Machine-learning estimates, not calculations

formula  theory  remark  work of separation [J/m²]
NaCl(100) (Fm-3m) with a ZrSi2(010) (Cmcm) overlayer  estimated r2SCAN+rVV10  this method failed a lab check: work of separation  0.57
Nb3Sn(110) (Pm-3n) with an Au(100) (Fm-3m) overlayer  estimated r2SCAN+rVV10  -  4.12
ZnGeP2(110) (I-42d) with a LiBr(110) (Fm-3m) overlayer  estimated r2SCAN+rVV10  -  0.62
MoTe2(0001) (P63/mmc) with a Fe4N(111) (Pm-3m) overlayer  estimated r2SCAN+rVV10  this method failed a lab check: work of separation  1.35
Pd2B(101) (Pnnm) with an Ir(100) (Fm-3m) overlayer  estimated r2SCAN+rVV10  -  4.59
CaMg2Bi2(0001) (P-3m1) with a ScAl3(100) (Pm-3m) overlayer  estimated r2SCAN+rVV10  this method failed a lab check: work of separation  1.11
BaS3(001) (P-421m) with an OsSi(110) (P213) overlayer  estimated r2SCAN+rVV10  -  1.7
SiO2(001) (P41212) with a CrSb(0001) (P63/mmc) overlayer  estimated r2SCAN+rVV10  this method failed a lab check: work of separation  2.24
Na3OCl(110) (Pm-3m) with a MoSi2(001) (I4/mmm) overlayer  estimated r2SCAN+rVV10  this method failed a lab check: work of separation  0.65
YAlO3(001) with a K(110) overlayer  estimated r2SCAN+rVV10  this method failed a lab check: a work of adhesion's change between two substrates  0.57
BaNbO3(110) (Pm-3m) with a Bi2Ru2O7(110) (Fd-3m) overlayer  estimated r2SCAN+rVV10  -  2.4
YAlO3(001) with a Rh(001) overlayer  estimated r2SCAN+rVV10  this method failed a lab check: a work of adhesion's change between two substrates  1.81
Nb3Si2(100) (P4/mbm) with a Pt(111) (Fm-3m) overlayer  estimated r2SCAN+rVV10  -  4.95
Rb2P3(111) (Fmmm) with a Pd(110) (Fm-3m) overlayer  estimated r2SCAN+rVV10  this method failed a lab check: work of separation  2.02
P63/mmc Zr(10-11) on P-62m TaN(10-10)  estimated r2SCAN+rVV10  -  5.24
Fm-3m Pt(110) on Fm-3m TiC(100)  estimated r2SCAN+rVV10  -  3.3